Estimates, from a fitted model

Columns: ML-estimated bandgap [electron volts]; ML-estimated volume per atom [Å³ per atom]; ML-estimated thermal conductivity [W/(m K)]
manganese magnesium yttrium oxide (MnMgY2O6), 2.47, 10.95, 3.10
SiP0.1As1.9, 1.05, 19.83, 7.9
ScAg(MoO4)2 (P2/c), 2.62, 12.38, 1.80
Na2In2SiSe6, 2.64, 27.9, 0.94
sodium zinc selenide (NaZn2Se2), 2.30, 22.0, 1.67
AgCuHgSnSe4, 0.61, 25.8, 0.96
SnICl, 3.06, 31.5, 0.67
Cs2AgBi0.58Sb0.42Br6, 2.15, 36.0, 0.333
lutetium thulium vanadium oxide (Lu0.24Tm0.76VO4) (I41/amd), 3.66, 12.96, 6.5
AgSb0.1Ir0.9O2, 1.57, 13.10, 5.3
AgSb(SO4)2, 3.79, 13.71, 1.07
ScTi0.6CuP0.4S4, 0.92, 18.97, 1.32
Sc8Sn3O9F12, 4.23, 12.96, 2.72
YF0.3H2.7, 2.75, 10.01, 4.47
SrSc2H2O6, 5.08, 11.35, 2.61
Si0.046Ge0.945Sn0.0072N0.0018, 0.69, 22.6, 10.2
BiTeRu, 0.17, 23.0, 4.32
Ba3Sn0.5Bi2.5Se8, 0.77, 30.7, 0.442
calcium vanadium manganese oxide (CaV0.03Mn0.97O3), 1.45, 10.39, 3.19
BaMnSeF (P4/nmm), 2.13, 22.2, 3.14
CsSm2Ag3Te1.5S3.5, 1.81, 26.3, 0.54
SrTePdO6, 2.01, 13.90, 4.82
Ba2NiGe2S7, 2.29, 25.0, 1.23
DySbF8, 5.89, 14.61, 1.69
Cu1.94Li0.06HgSnS4, 0.94, 21.2, 1.63
potassium copper bromide (K2CuBr4), 1.70, 31.6, 1.01
B6KSi (Cmce), 2.16, 11.22, 16.2
Be(PO2)2, 6.12, 13.22, 5.5
ScCu0.96Ag0.04S2, 1.90, 18.41, 2.19
K2In2SiSe6, 2.49, 29.8, 0.77
zinc tin telluride (Zn2SnTe4), 1.06, 31.1, 1.97
copper neodymium sulfide (CuNd2S4), 1.83, 21.0, 1.27